Estimates, from a fitted model

For each compound: ML-estimated average volume per atom [Å³]; ML-estimated elastic modulus E [GPa]; ML-estimated bulk modulus [GPa]
NdZnHgTe₃ is 30.1, 48.5, 36.7
Li₂Cr₇H₅O₁₄ is 8.47, 207, 158
P2₁/c Y₂Ga₂CuO₁₃ is 14.12, 81, 68
CsYbAs2H2O8 is 14.40, 64, 44.6
ZnSc₂S₀.₆₂Se₃.₃₈ is 23.0, 75, 72
Ni₆Pd₇Al₁₆ is 14.15, 179, 147
Pnma BaLu₂O₄ is 15.03, 169, 126
GaH3.75Cs1.25O2F4 is 13.08, 32.9, 23.4
NiCu₂O₃ is 9.77, 141, 113
MnTl2Bi2S5 is 25.1, 47.5, 38.9
Mn2P3H6C3O9 is 10.78, 49.9, 40.6
ErCd₇Au₃ is 20.6, 79, 80
Cs2ZrNa2Te4 is 41.2, 15.0, 12.6
Ca₃Nd₃AlCu₃O₁₂ is 12.51, 175, 126
Pnma Ba₂Al₅Sn₅ is 28.1, 65, 46.9
Mo₃Al₂ is 14.96, 282, 207
R-3 Cd41P8 is 22.8, 44.3, 53
ZrFe₆Si₆ is 12.27, 299, 190
CaH₆Ru₂N₄O₄ is 10.25, 55, 39.9
NaH₉C₆BrB₂ is 11.26, 14.5, 11.1
Fe₀.₂Sc₀.₈AgSe₂O₆ is 14.36, 60, 48.0
Te₂Pt₃Se is 21.2, 72, 77
RbErCl₄ is 31.0, 22.4, 18.7
AgH2Si2O2N2Cl is 13.34, 53, 40.2